Estimates for ideal, clean interfaces

## ScPd3(110)/CuCl(110) interface
surrogate r²SCAN+rVV10 results
remark: this method failed a lab check: work of separation
work of separation: 1.91 J/m²

## PtIn2(111)/Hf5Si3(0001) interface
surrogate r²SCAN+rVV10 results
work of separation: 3.46 J/m²

## CrO2(100)/Ta(100) interface
surrogate r²SCAN+rVV10 results
work of separation: 4 J/m²

## BaZrO3(100)/KSmS2(10-14) interface
surrogate r²SCAN+rVV10 results
work of separation: 1.37 J/m²

## P-3m1 CaMg2Sb2(0001) on R-3m TlErS2(0001)
surrogate r²SCAN+rVV10 results
work of separation: 0.29 J/m²

## PaAs2(001)/MgGeP2(110) interface
surrogate r²SCAN+rVV10 results
remark: this method failed a lab check: work of separation
work of separation: 1.12 J/m²

## HfRu(110)/Mo(110) interface
surrogate r²SCAN+rVV10 results
work of separation: 5.69 J/m²

## BAsO4(100)/SnF3(100) interface
surrogate r²SCAN+rVV10 results
work of separation: 0.44 J/m²

## Yb(100)/cubic La(100) interface
surrogate r²SCAN+rVV10 results
work of separation: 1.61 J/m²

## Er(0001)/BeF2(10-11) interface
surrogate r²SCAN+rVV10 results
remark: this method failed a lab check: work of separation
work of separation: 1.3 J/m²

## ThP(100)/LaOCl(001) interface
surrogate r²SCAN+rVV10 results
remark: this method failed a lab check: work of separation
work of separation: 0.98 J/m²

## YGe3(010)/Sr2TiO4(110) interface
surrogate r²SCAN+rVV10 results
remark: this method failed a lab check: work of separation
work of separation: 1.37 J/m²

## AgBr(110)/cubic CdS(100) interface
surrogate r²SCAN+rVV10 results
work of separation: 0.78 J/m²

## AgCl(100)/Co3O4(100) interface
surrogate r²SCAN+rVV10 results
work of separation: 1.29 J/m²

## Fddd RuAl2(001) on Pnma BaSi2O5(100)
surrogate r²SCAN+rVV10 results
work of separation: 0.35 J/m²

## Ce(111)/W-ended WC(0001) (tungsten carbide structure)
surrogate r²SCAN+rVV10 results
remark: this method has passed no lab check, and failed one on pairs that react
work of separation: 3.58 J/m²